{"compound": "orthorhombic BrNZn₂", "space_group": "Pnma, #62", "system": "at T = 300 K", "method": "ML-DFT (r2SCAN)", "isotopically pure lattice thermal conductivity [W/(m K)]": 1.6}
{"compound": "monoclinic As₂CrO₈Sr", "space_group": "P2₁, #4", "system": "at T = 300 K", "method": "ML-r2SCAN+U", "isotopically pure lattice thermal conductivity [W/(m K)]": 1.8}
{"compound": "GeV(BO3)2", "space_group": "R-3", "system": "at 300 K", "method": "ML-r2SCAN+U", "isotopically pure lattice thermal conductivity [W/(m K)]": 26}
{"compound": "monoclinic Ga₂HfS₆Zn", "space_group": "C2/m, #12", "system": "at T = 300 K", "method": "ML-r2SCAN+rVV10", "isotopically pure lattice thermal conductivity [W/(m K)]": 3.2}
{"compound": "monoclinic ordered K₂SnBr₁.₅I₄.₅", "space_group": "Cm, #8", "method": "ML-DFT (r2SCAN)", "Tr(κ_L)/3 of the isotopically pure material at 300 K (BTE, r2SCAN functional) [W/(m K)]": 0.24}
{"compound": "monoclinic KMg₂O₄Sc", "space_group": "P2/m, #10", "method": "ML-DFT (r2SCAN)", "Tr(κ_L)/3 of the isotopically pure material at 300 K (BTE, r2SCAN functional) [W/(m K)]": 11}
{"compound": "tetragonal ordered BeS₀.₅Se₀.₅", "space_group": "I-42d, #122", "system": "temperature: 300", "method": "ML-r2SCAN+rVV10", "Tr(κ_L)/3 of the isotopically pure material at 300 K (BTE, r2SCAN functional) [W/(m K)]": 73}
{"compound": "cubic La₂O₇Pt₂", "space_group": "Fd-3m, #227", "system": "temperature: 300", "method": "ML-DFT (r2SCAN)", "Tr(κ_L)/3 of the isotopically pure material at 300 K (BTE, r2SCAN functional) [W/(m K)]": 13}
{"compound": "hexagonal GaLa₃MnSe₇", "space_group": "P6₃, #173", "system": "at T = 300 K", "method": "ML-r2SCAN+rVV10", "isotopically pure lattice thermal conductivity [W/(m K)]": 1.3}
{"compound": "monoclinic Ag₆Al₇F₃₃Os", "space_group": "Pm, #6", "system": "at T = 300 K", "method": "ML-DFT (r2SCAN)", "isotopically pure lattice thermal conductivity [W/(m K)]": 1.0}
{"compound": "CaDyScSe4", "space_group": "P2/m", "system": "at 300 K", "method": "ML-DFT (r2SCAN)", "isotopically pure lattice thermal conductivity [W/(m K)]": 5}
{"compound": "tetragonal K₂ScTe₄Y", "space_group": "P4mm, #99", "method": "ML-r2SCAN+rVV10", "Tr(κ_L)/3 of the isotopically pure material at 300 K (BTE, r2SCAN functional) [W/(m K)]": 2.0}